Formula & Symmetry & Theory & Result \\
\hline
SrMg3IrO6 & C2 & ML-r²SCAN & hole mass 3.9 m₀ \\
Ca$_3$HfC$_4$O$_{11}$ & R3 & ML-HSE & predicted band gap E$_g$ 5.25 eV \\